orthorhombic Rh2F2Ag (space group #65) was studied in ML-DFT-r2SCAN, where its predicted band gap equals 0.0 eV.

Eu3BiO3 (space group C2/m) was studied in ML-DFT-r2SCAN, where its heat of formation equals -2.6 eV atom⁻¹.

amorphous In78Si22 oxynitride with 11% N was studied in ML-r2SCAN+rVV10 (remark: a learned potential made the glass), where its mass per unit volume equals 6.0 g cm⁻³.

Within ML-DFT-r2SCAN, amorphous zirconia with a MoTa overlayer (remark: a learned potential made the glass; this method failed a lab check) is found to have an effective workfunction Φ_eff of 4.0 eV.

trigonal Np2HgI6 (space group #162) was studied in ML-DFT-HSE06, where its predicted band gap equals 2.6 eV.

HfGa2/4H-SiC(0001) was studied in ML-r2SCAN with HSE06 band edges (remark: this method failed a lab check), where its Ec − EF at the interface equals 1.1 eV.

Within ML-r2SCAN on a learned potential's paths, migration of the boron vacancy in cubic BP (space group #216) (ion charge: 3, path: the easiest) is found to have an activation barrier for hopping of 3.7 eV.

Within ML-DFT-HSE06, rhombohedral Ce3NaRb4S8 (space group #166) is found to have a predicted band gap of 0.0 eV.

The (051) facet of orthorhombic C12H8Br2N4Ni (space group #58) (from the bulk band edges) was studied in ML-DFT-HSE06, where its VBM depth below vacuum equals 6.6 eV.

Within ML-r2SCAN+rVV10 with HSE06 band edges, barium orthovanadate (0001) [R-3m] on zirconium trisulfide (001) [P21/m] is found to have a valence band offset Ev(Ba3V2O8) − Ev(ZrS3) of 0.8 eV.

Within ML-r2SCAN+rVV10 with HSE06 band edges, lead sulfide (100) [Fm-3m] on arsenic pentoxide (100) [P212121] is found to have a valence band offset Ev(PbS) − Ev(As2O5) of 3.5 eV.

Within ML-DFT-HSE06, a fluorine atom occupying an oxygen lattice site (F_{O}) in monoclinic NbLaO4 (space group #15) (remark: further charges may be stable) is found to have a (0/+) charge transition level above the VBM of 4.2 eV.

Within ML-HSE06 + SOC, In0.1875Al0.125Ga0.6875As/zinc selenide, pseudomorphic on In0.25Ga0.75As(001) (remark: this method failed a lab check) is found to have a conduction band offset Ec(ZnSe) − Ec(In0.1875Al0.125Ga0.6875As) of 0.2 eV.

non-crystalline Hf-Y-O-N (cation ratio Hf:Y = 50:50, N/(N+O) = 0.08) was studied in ML-r2SCAN with HSE06's shift (remark: a learned potential made the glass; this method failed a lab check), where its predicted band gap energy by the Tauc method equals 4.4 eV.

Within ML-DFT-HSE06, monoclinic Sn2NpK3Se6 (space group #12) is found to have a predicted band gap of 0.0 eV.

monoclinic OsLu2LiO6 (space group #14) was studied in ML-DFT-HSE06, where its electronic contribution to the dielectric constant equals 4.6.

Within ML-DFT-r2SCAN, the (001) facet of triclinic Sn5PdMg12O24 (space group #2) is found to have a specific surface energy of 1.2 J/m2.

Within ML-r2SCAN+rVV10 with HSE06 band edges, sodium bromide (100) [Fm-3m] on barium peroxide (001) [I4/mmm] is found to have a valence band offset Ev(NaBr) − Ev(BaO2) of -0.9 eV.

Within ML-r2SCAN+rVV10, barium stannate (100) [Pm-3m] with a KPrO2(0001) [R-3m] overlayer (remark: this method failed a lab check) is found to have a work of interfacial separation of 0.7 J/m2.

the hafnium(0001)/1L molybdenum diselenide contact was studied in ML-r2SCAN+rVV10 with HSE06 band edges (remark: this method failed a lab check), where its Ec − EF at the interface equals 0.8 eV.

Within ML-r2SCAN+rVV10 with HSE06 band edges, scandium trialuminide (111) deposited on brookite-structured titanium dioxide (110) is found to have an Ec − EF at the interface of 0.3 eV.

A neutral vacancy on the tantalum sublattice (V_{Ta}) in orthorhombic TaB4 (space group #58) (Ta-rich) was studied in ML-DFT-r2SCAN, where its formation energy equals 2.1 eV.

monoclinic CdSnOCl2 (space group #14) was studied in ML-DFT-r2SCAN, where its modulus of rigidity equals 10 GPa.

Within ML-DFT-HSE06, a nitrogen atom occupying a sulfur lattice site (N_{S}) in orthorhombic CdCu2SiTe2S2 (space group #42) (remark: further charges may be stable) is found to have a (−/0) charge transition level above the VBM of 0.1 eV.